Formula; Space group; Functional; Product of resistivity and mean free path [×10⁻¹⁶ Ω m²]
Y2MgPd16; R3m; ML-DFT (r2SCAN); 16
AuZn2; P-3m1; ML-DFT (r2SCAN); 9
La4AgGeO; Cmcm; ML-DFT (r2SCAN); 41
RuHf2Sb; Cmcm; ML-DFT (r2SCAN); 20
Y2Co4Ru5; Fmmm; ML-DFT (r2SCAN); 14
SrPtPuMg3; Imm2; ML-DFT (r2SCAN); 32
Ba4Rh2O9; P-3m1; ML-DFT (r2SCAN); 66
LiPt2; Fd-3m; ML-DFT (r2SCAN); 11
SrHf2V3In3GeC2; P21/m; ML-DFT (r2SCAN); 28
Mo6Pt5S; C2/m; ML-DFT (r2SCAN); 16
MgCuAg3; Pmn21; ML-DFT (r2SCAN); 10
GaIr2O6; P-31m; ML-DFT (r2SCAN); 33
Ni2Au8Ge; C2/m; ML-DFT (r2SCAN); 14
Ca8LaPt2; Cm; ML-DFT (r2SCAN); 39
Hf2BiSe6; P63/mmc; ML-r2SCAN+rVV10; 54
Pd5Pt2Cu; Immm; ML-DFT (r2SCAN); 7
HfZnCo; Imma; ML-DFT (r2SCAN); 14
La3Pt4Te2; C2/m; ML-DFT (r2SCAN); 47
YIrGa5; P4/mmm; ML-DFT (r2SCAN); 16
Hf4Sc5S14; F-43m; ML-r2SCAN+rVV10; 51
CaCoAgP; P4/nmm; ML-DFT (r2SCAN); 15
Sc4Co5Al; P4/mmm; ML-DFT (r2SCAN); 26
Sr4Mn3Co2Ir3; R-3m; ML-DFT (r2SCAN); 33
CaCdGa9Pd6C4; F-43m; ML-DFT (r2SCAN); 29